{"formula": "VAg2As2", "sg": "C2/m", "xc": "ML-r²SCAN+rVV10", "plasma frequency [eV]": 2.49}
{"formula": "SrCa₆Ni₅Ge₁₄C", "sg": "Cm", "xc": "ML-r²SCAN", "plasma frequency [eV]": 3.52}
{"formula": "Ba₂Au₃AlGe₄", "sg": "P-4m2", "xc": "ML-r²SCAN", "plasma frequency [eV]": 4.07}
{"formula": "Ag₆As₅F", "sg": "C2/m", "xc": "ML-r²SCAN", "plasma frequency [eV]": 3.98}
{"formula": "AlTi₆O₃", "sg": "R-3m", "xc": "ML-r²SCAN", "plasma frequency [eV]": 2.08}
{"formula": "Lu₃Ti₂Si₄", "sg": "C2/m", "xc": "ML-r²SCAN", "plasma frequency [eV]": 2.04}
{"formula": "Ba5CuIr2", "sg": "Pbam", "xc": "ML-r²SCAN", "plasma frequency [eV]": 1.93}
{"formula": "ZrMoZn₄", "sg": "F-43m", "xc": "ML-r²SCAN", "plasma frequency [eV]": 2.40}
{"formula": "HfCuAl₂", "sg": "P4/mmm", "xc": "ML-r²SCAN", "plasma frequency [eV]": 5.20}
{"formula": "LaPt₂Ag₂", "sg": "P2₁/c", "xc": "ML-r²SCAN", "plasma frequency [eV]": 3.10}
{"formula": "Zr8Pa7Mn", "sg": "Cmm2", "xc": "ML-r²SCAN", "plasma frequency [eV]": 3.06}
{"formula": "Sc₂HfB₆", "sg": "R-3m", "xc": "ML-r²SCAN", "plasma frequency [eV]": 4.67}